Output of a DFT surrogate for materials that may not exist (not calculations).

Calculations on BiCuAtO6 (P-31c) with ML-r2SCAN+U shifted to the HSE06 gap yield a nc(589 nm) of 2.53.
With ML-r2SCAN+rVV10 with HSE06 band edges, we obtain for a tetragonal Pd4Se(100)/orthorhombic InVO4(011) Schottky contact (remark: this method failed a lab check) a p-type SBH of 3.25 eV.
With ML-r²SCAN, we obtain for PdRuHf2 (P4/mmm, #123) an ε2^inter(1.25 eV) of 19.4.
Calculations on CuPC2O9 (Cc) with ML-r²SCAN yield an estimated band gap volume deformation potential of -0.86 eV.
With ML-r²SCAN, we obtain for CdYSbO (P4/nmm, #129) an effective hole mass along the crystallographic c axis of 1.68 m0.
With ML-r2SCAN+rVV10, we obtain for ordered Sn0.5Ge0.5O (P2_1/m, #11) a C66 of 30.5 GPa.
With ML-r2SCAN+rVV10 shifted to the HSE06 gap, we obtain for ScLaAc2S6 (Pmn2_1, #31) a theoretical maximum power conversion efficiency of a 0.5 μm thick solar cell from direct absorption of 3.5 %.
Calculations on Sn6Ba3Sb2As4 (R3m, #160) with ML-r2SCAN+rVV10 yield a vibrational free energy at 100 K of 10.7 meV atom⁻¹.
Calculations on Pt2Au (P-3m1, #164) with ML-r²SCAN yield a lowest unscreened intraband plasma energy over electric-field directions of 6.13 eV.
Calculations on SnGa2La2 (P4/mbm, #127) with ML-r²SCAN yield a volume-normalised absorption cross-section of a small spherical particle in water over 700–1350 nm of 4.15 μm²/μm³.
Calculations on Ti7B3 (C2/m, #12) with ML-r²SCAN yield an average sound velocity of 4.90 km/s.
Calculations on Li6Bi3As2S (C2/m) with ML-r²SCAN yield a CIELAB lightness of 73.5.
With ML-r²SCAN, we obtain for Sn3Pd4Bi2Sb2 (I-42m) a shear wave velocity of 1.57 km/s.
Calculations on Sc4RuPd3 (I4/mmm) with ML-r²SCAN yield a crystal density of 7.21 g/cm3.
Calculations on PdYGe2 (I4/mmm, #139) with ML-r²SCAN yield a volume-normalised absorption cross-section of a small spherical particle in water over 400–700 nm of 18.6 μm²/μm³.
With ML-r²SCAN, we obtain for Rh2Ni3La (Cmmm, #65) a volume-normalised absorption cross-section of a small spherical particle in water over 700–1350 nm of 3.52 μm²/μm³.
Calculations on Ir6Cu24Zn3Zr2Y (Imm2, #44) with ML-r²SCAN yield an ε2^inter(2 eV) of 21.6.
With ML-r²SCAN, we obtain for Ti6Co5Cu (Immm) a saturation magnetization of 0.305 T.
Calculations on the (111) surface plane of Ba2La4SiPt2O12 (P-1, #2) (from the bulk band edges) with ML-r²SCAN yield an electron affinity of 1.98 eV.
With ML-r²SCAN, we obtain for LuYCa4O8 (I4_1/a, #88) a me* in the ab plane of 2.88 m0.
With ML-HSE06, we obtain for PbTlLiCl6 (P-31c, #163) an estimated Eg^SOC of 2.43 eV.
With ML-r²SCAN, we obtain for CoTaSr (P4/nmm, #129) a C11 of 131 GPa.
With ML-r2SCAN shifted to the HSE06 gap, we obtain for Hf2PrF11 (Ibam, #72) a long-wavelength birefringence of 0.0134.
Calculations on AlGa2Te3 (C2/m, #12) with ML-DD-r2SCANH with spin-orbit coupling yield an energy by which the lowest direct gap exceeds the band gap with the DD-r2SCANH functional of 0.075 eV.